Surrogate-model predictions

Task: estimate the ML-predicted r²SCAN+rVV10 result for calcium hexaboride-structured yttrium hexaboride (111) covered by strontium(111) (remark: this method has passed no lab check, and failed one on pairs that react).
Answer: work of interfacial separation per unit area 1.32 J/m^2

Task: estimate the ML-predicted r²SCAN+rVV10 result for Fd-3m TiW(100) [bcc (100)] on R-3m Bi2Te3(0001) (remark: this method failed a lab check: work of separation).
Answer: interface separation energy 2.26 J/m^2

Task: estimate the ML-predicted r²SCAN+rVV10 result for Pm-3m NiAl(110) on I41md TaP(001).
Answer: interface separation energy 4.22 J/m^2

Task: estimate the ML-predicted r²SCAN+rVV10 result for holmium monotelluride (100) on a Ru2B3(10-11) substrate.
Answer: interface separation energy 2.29 J/m^2

Q: What does ML-predicted r²SCAN+rVV10 give for zirconium monosilicide (001) on a silica(100) [I-42d] substrate (remark: this method failed a lab check: work of separation)?
A: The interface separation energy is 2.25 J/m^2.

Q: What does ML-predicted r²SCAN+rVV10 give for P6322 Ni3N(10-11) on C2/m Y2Si2O7(110) (remark: this method failed a lab check: work of separation)?
A: The interface separation energy is 1.7 J/m^2.

Q: What does ML-predicted r²SCAN+rVV10 give for tetrapalladium sulfide (001) on a Ba2ZnO3(001) substrate (remark: this method failed a lab check: work of separation)?
A: The interface separation energy is 1.47 J/m^2.

Task: estimate the ML-predicted r²SCAN+rVV10 result for niobium(110) on a BaHfN2(001) substrate (remark: this method failed a lab check: work of separation).
Answer: interface separation energy 1.26 J/m^2

Q: What does ML-predicted r²SCAN+rVV10 give for nickel monoboride (110) on a Co2FeAl(110) substrate?
A: The interface separation energy is 3.9 J/m^2.

Q: What does ML-predicted r²SCAN+rVV10 give for titanium aluminide (101) on a LaRh(010) substrate?
A: The interface separation energy is 2.22 J/m^2.

Q: What does ML-predicted r²SCAN+rVV10 give for Cmme Pb2OClF(010) on P4/nmm BiOBr(001)?
A: The interface separation energy is 0.25 J/m^2.

Task: estimate the ML-predicted r²SCAN+rVV10 result for thallium antimony telluride (0001) on a KDyS2(0001) substrate.
Answer: interface separation energy 0.47 J/m^2

Q: What does ML-predicted r²SCAN+rVV10 give for BaNb7O9(001) on an yttrium antimonide (100) substrate?
A: The interface separation energy is 1.45 J/m^2.

Task: estimate the ML-predicted r²SCAN+rVV10 result for R-3m Sb(0001) on R-3 ZnPdF6(01-12) (remark: this method failed a lab check: work of separation).
Answer: interface separation energy 0.87 J/m^2

Q: What does ML-predicted r²SCAN+rVV10 give for rock salt-structured zirconium carbide (110) covered by cerium(001) (remark: this method has passed no lab check, and failed one on pairs that react)?
A: The work of interfacial separation per unit area is 3.7 J/m^2.

Task: estimate the ML-predicted r²SCAN+rVV10 result for Fm-3m Co2FeSi(110) on Pm-3m Ni3Si(110).
Answer: interface separation energy 4.82 J/m^2

Q: What does ML-predicted r²SCAN+rVV10 give for NdZn(100) on a strontium hafnate (010) substrate (remark: this method failed a lab check: work of separation)?
A: The interface separation energy is 1.73 J/m^2.

Q: What does ML-predicted r²SCAN+rVV10 give for Cmcm SrSn(001) on P63/mmc La(0001)?
A: The interface separation energy is 1.49 J/m^2.

Q: What does ML-predicted r²SCAN+rVV10 give for tantalum borate (110) on a germanium selenide (100) substrate?
A: The interface separation energy is 0.2 J/m^2.

Q: What does ML-predicted r²SCAN+rVV10 give for Sr3GeO(010) on a Ba2OTe(001) substrate?
A: The interface separation energy is 0.67 J/m^2.

Task: estimate the ML-predicted r²SCAN+rVV10 result for palladium(100) on an AuSn(0001) substrate.
Answer: interface separation energy 3.12 J/m^2

Q: What does ML-predicted r²SCAN+rVV10 give for strontium metaantimonate (11-20) on a barium metasilicate (001) substrate?
A: The interface separation energy is 1.39 J/m^2.

Q: What does ML-predicted r²SCAN+rVV10 give for osmium(10-11) on a gadolinium niobate (010) substrate (remark: this method failed a lab check: work of separation)?
A: The interface separation energy is 1.48 J/m^2.

Task: estimate the ML-predicted r²SCAN+rVV10 result for Ce(111) on YTaO4(010) (M′-fergusonite structure) (remark: this method failed a lab check: a work of adhesion's change between two substrates).
Answer: work of interfacial separation per unit area 1.33 J/m^2

Task: estimate the ML-predicted r²SCAN+rVV10 result for CuAu(001) on a chrome carbide (100) substrate.
Answer: interface separation energy 4.05 J/m^2

Q: What does ML-predicted r²SCAN+rVV10 give for Rb2PtS2(001) on a Ba4Sb2O(001) substrate?
A: The interface separation energy is 0.53 J/m^2.

Q: What does ML-predicted r²SCAN+rVV10 give for germanium dioxide (0001) (quartz type) covered by hafnium(0001) (remark: this method failed a lab check: a work of adhesion's change between two substrates)?
A: The work of interfacial separation per unit area is 1.86 J/m^2.

Task: estimate the ML-predicted r²SCAN+rVV10 result for IrGe4(10-10) on a barium zinc oxysulfide (010) substrate (remark: this method failed a lab check: work of separation).
Answer: interface separation energy 0.84 J/m^2

Q: What does ML-predicted r²SCAN+rVV10 give for PdCu3(111) on a Ru7B3(10-10) substrate?
A: The interface separation energy is 3.82 J/m^2.

Task: estimate the ML-predicted r²SCAN+rVV10 result for cesium hexachloroplatinate (110) on a silica(100) [P4_12_12] substrate.
Answer: interface separation energy 0.81 J/m^2

Q: What does ML-predicted r²SCAN+rVV10 give for tungsten disilicide (110) on a scandium monosilicide (010) substrate?
A: The interface separation energy is 2.95 J/m^2.

Q: What does ML-predicted r²SCAN+rVV10 give for TbZn(111) on a zirconium monosulfide (001) substrate?
A: The interface separation energy is 1.78 J/m^2.